## actinium thorium oxide (Ac2Th2O7) (Fd-3m, no. 227)
ML-r2SCAN results
mean electron effective mass: 0.51 electron masses

## cesium sodium thallium chloride (Cs2NaTl3Cl6) (P-1, no. 2)
ML-r2SCAN+rVV10 results
mean electron effective mass: 0.75 electron masses

## GaSiSb (Pmn2_1, no. 31)
ML-r2SCAN+rVV10 results
mean electron effective mass: 0.253 electron masses

## Ge7Pb4Se4S9 (P-1, no. 2)
ML-r2SCAN+rVV10 results
mean electron effective mass: 0.55 electron masses

## PtLaAsO6 (P312, no. 149)
ML-r2SCAN results
mean electron effective mass: 2.10 electron masses

## Pb3Rh2Se6O18 (R-3c, no. 167)
ML-r2SCAN results
mean electron effective mass: 1.79 electron masses

## Bi2LaO4I (P4/mmm, no. 123)
ML-r2SCAN results
mean electron effective mass: 0.243 electron masses

## RbLiHfF6 (P-31c)
ML-r2SCAN results
mean electron effective mass: 0.64 electron masses

## mercury samarium indium sulfide (Hg3SmInS6) (R-3c, no. 167)
ML-r2SCAN+rVV10 results
mean electron effective mass: 0.29 electron masses

## CaAg2O4 (I41/a)
ML-r2SCAN results
mean electron effective mass: 2.31 electron masses

## IrClO (P2_13, no. 198)
ML-r2SCAN results
mean electron effective mass: 3.5 electron masses

## LaSbO4 (I41/amd)
ML-HSE06 with spin-orbit coupling where it matters, over all directions results
mean electron effective mass: 0.52 electron masses